Neural-network predictions for known or invented materials

ordered Ta0.5Nb0.5Sn0.5Ge0.5O4 in C2/m / ML-HSE06, on the structure from r2SCAN+U, of the electrons alone, at long wavelengths / index of refraction: 2.2
Rb3B6H12Se4Br in P6_3mc / ML-HSE / index of refraction: 1.7
Pb2HfSiO6 in R3m / ML-HSE06, of the electrons alone, at long wavelengths / index of refraction: 2.3
BaRb2O8 in C2/m / ML-HSE / index of refraction: 1.62
ZnC4O4·2H2O in C2/c / ML-r²SCAN / index of refraction: 1.63
Li2Gd2Hf3O10 in I4/mmm / ML-HSE / index of refraction: 1.9
Sr2CrNbO6 in P21/c / ML-HSE / index of refraction: 2.2
GeI2 in C2/c / ML-HSE / index of refraction: 2.6
Ba2MgIrO6 in Fm-3m / ML-r2SCAN and HSE06 / index of refraction: 2.3
CsSmGeSe4 in P2_12_12_1 / ML-r2SCAN and r2SCAN+rVV10 / index of refraction: 2.3
Ca6SrNi2O9 in I4mm / ML-PBEsol+U, on the structure from r2SCAN+U, of the electrons alone, at long wavelengths / index of refraction: 2.1
Sn2SiS6 in Ibam / ML-r2SCANh, of the electrons alone, at long wavelengths / index of refraction: 2.2
Fe2(CN2)3 in R-3c / ML-r2SCAN and HSE06 / index of refraction: 2.3
MgZr2O5 in Cmcm / ML-HSE / index of refraction: 1.9
Zr7SnO16 in I-4m2 / ML-PBEsol, of the electrons alone, at long wavelengths / index of refraction: 2.4
InNbB2O6 in Pmn2_1 / ML-HSE / index of refraction: 1.9
NiCrTi(PO4)3 in R3c / ML-r2SCAN+U and HSE06 / index of refraction: 1.8
RbLaZnTe3 in Cmcm / ML-HSE / index of refraction: 2.4
KCuVO4 in P2_1/c / ML-HSE / index of refraction: 1.9
Ba24Cr7TeO48 in Cm / ML-HSE / index of refraction: 1.9
AgLuZrSe4 in Imma / ML-HSE / index of refraction: 2.8
Lu2CrTeO8 in Cmmm / ML-HSE / index of refraction: 2.1
Au3Si4P4H in R3m / ML-HSE / index of refraction: 3.3
Sr2MgBi4Sb2Se12 in R-3m / ML-r2SCAN, of the electrons alone, at long wavelengths / index of refraction: 3.4